Calculated results with some random noise added

θ-Al2O3, Sb on interstitial sites with charge -1 by approximate r2SCAN => hopping barrier for long-range diffusion (along [0 1 0]) 0.83 eV
zircon, ZrSiO4, interstitial Hf atoms in charge state +4 by approximate HSE06 => migration barrier (along [0 0 1]) 1.09 eV
YOF, S_int(+2), rhombohedral by approximate HSE06 (remark: In r2SCAN a form with the displaced host atom further from the guest, or the host further rearranged, lies up to 0.6 eV below the lowest compact form; In r2SCAN the search met a form with two or more host atoms on other elements' sites, 2.3 eV under the path's top) => activation energy for migration (within the (0 0 1) plane) 1.36 eV
zinc-blende InP, interstitial O atoms with charge 0 by approximate r2SCAN => migration barrier (in all three dimensions) 1.91 eV
bixbyite Y2O3, -2 state of vacancy-mediated Si_Y (V_Y partner) by approximate r2SCAN => long-range migration barrier (in all three dimensions) 3.03 eV